Machine-learning estimates, not calculations

Rb$_2$CaH$_4$(001) on GaSb(100) was studied in estimated r²SCAN+rVV10, where its interface separation energy equals 0.56 J/m².
Within estimated r²SCAN+rVV10, TiAl$_3$(112) on Co$_2$MnSi(111) is found to have an interface separation energy of 3.96 J/m².
Within estimated r²SCAN+rVV10, LaGa$_2$(10$\bar{1}$1) on Ho(10$\bar{1}$0) is found to have an interface separation energy of 2.24 J/m².
Zr(10$\bar{1}$1) on YNiSb(110) was studied in estimated r²SCAN+rVV10 (remark: this method failed a lab check: work of separation), where its interface separation energy equals 2.72 J/m².
Within estimated r²SCAN+rVV10, YPt$_2$(110) on ScAuSn(110) (remark: this method failed a lab check: work of separation) is found to have an interface separation energy of 2.47 J/m².
V$_2$C(110) on body-centered cubic W(110) was studied in estimated r²SCAN+rVV10, where its interface separation energy equals 5.23 J/m².
I-42d AgInTe2(110) on P213 RuSi(110) was studied in estimated r²SCAN+rVV10, where its interface separation energy equals 1.63 J/m².
Fe$_3$Al$_2$Si$_4$(001) on TaRu(110) was studied in estimated r²SCAN+rVV10, where its interface separation energy equals 4.42 J/m².
BaZrO$_3$(100) on SrO(100) was studied in estimated r²SCAN+rVV10, where its interface separation energy equals 1.09 J/m².
Pm-3n Nb3Pt(110) on Immm RbO(011) was studied in estimated r²SCAN+rVV10 (remark: this method failed a lab check: work of separation), where its interface separation energy equals 0.69 J/m².
CoGe(001) on ZrRh$_3$(111) was studied in estimated r²SCAN+rVV10, where its interface separation energy equals 3.84 J/m².
ZrS$_2$(0001) on Cu$_2$CdGeTe$_4$(001) was studied in estimated r²SCAN+rVV10, where its interface separation energy equals 0.37 J/m².
Within estimated r²SCAN+rVV10, Im-3m Mo(111) on Fm-3m NbC(100) is found to have an interface separation energy of 3.14 J/m².
Within estimated r²SCAN+rVV10, TiRu(110) on Si(110) (remark: this method failed a lab check: work of separation) is found to have an interface separation energy of 4.07 J/m².
Fd-3m HfW2(100) on I4/mmm Gd2BiO2(001) was studied in estimated r²SCAN+rVV10, where its interface separation energy equals 3.61 J/m².
Within estimated r²SCAN+rVV10, a film of Mg(0001) on NiSi$_2$(111) (remark: this method has passed no lab check, and failed one on pairs that react) is found to have a work of interfacial separation per unit area of 1.72 J/m².
Im-3m Fe(110) on F-43m CdSe(100) was studied in estimated r²SCAN+rVV10 (remark: this method failed a lab check: work of separation), where its interface separation energy equals 1.91 J/m².
Within estimated r²SCAN+rVV10, Cr$_2$AlC(10$\bar{1}$0) on Ir$_3$Ge$_7$(110) is found to have an interface separation energy of 2.53 J/m².
Fd-3m ZrW2(100) on P4/nmm SnO(001) was studied in estimated r²SCAN+rVV10 (remark: this method failed a lab check: work of separation), where its interface separation energy equals 1.71 J/m².
MgCu$_2$(100) on PtTe(0001) was studied in estimated r²SCAN+rVV10, where its interface separation energy equals 1.36 J/m².
Within estimated r²SCAN+rVV10, Ba$_2$ZnO$_3$(010) on PbF$_2$(110) is found to have an interface separation energy of 0.59 J/m².
CdTe(100) on BaSnO$_3$(100) was studied in estimated r²SCAN+rVV10, where its interface separation energy equals 0.88 J/m².
P63/mmc Ti(10-10) on Pnma ThSe2(101) was studied in estimated r²SCAN+rVV10 (remark: this method failed a lab check: work of separation), where its interface separation energy equals 2.24 J/m².
Within estimated r²SCAN+rVV10, Co$_2$FeAl(110) on Ge(110) (remark: this method failed a lab check: work of separation) is found to have an interface separation energy of 2.99 J/m².